Estimates, from a fitted model

Columns: ML-estimated Debye temperature θ_D [kelvin]; ML-estimated thermal conductivity [W m⁻¹ K⁻¹]; ML-estimated volume per atom [Å³]
ScC3B2 | 817, 41.3, 9.0
AlNi2P | 412, 21.1, 12.1
LaPd2 | 218, 22.3, 19.7
AgSn0.84Bi0.16Se2 | 172, 0.388, 24
CaGe2(BO4)2 | 563, 3.71, 11.0
Lu0.9Fe6Ir0.18Sn5.82 | 340, 7.1, 17.0
VSiRu2 | 487, 20.5, 12.8
Ta3Tl [Pm-3n] | 191, 10.0, 18.5
Gd(GaRu)2 | 273, 17.1, 17.5
LaIrIn4P2 | 235, 9.3, 22
CaSi3 | 511, 18.1, 18.8
EuCo2As1.59N0.41 [I4/mmm] | 270, 9.1, 16.2
Ca5In4Bi5 [P4nc] | 158, 11.0, 30
Ca2LiAlSn2 [P4/nmm] | 304, 1.98, 25
GdNi4.53B0.47 | 373, 21.0, 13.1
YI2 | 147, 3.27, 35
ZrGe2Ni | 399, 18.3, 15.9
ScB2Pd2C | 385, 16.7, 11.7
GdIr0.4Zn1.6 | 243, 11.1, 19.6
Ti0.7Hf0.3Mo7 | 411, 58, 15.8
Nb0.51Mn2.49 [P63/mmc] | 421, 8.4, 13.3
GaKTe | 194, 1.36, 33
CrAsS3 [R-3] | 289, 2.29, 19.5
Fe2Cu2O5 | 441, 6.2, 10.7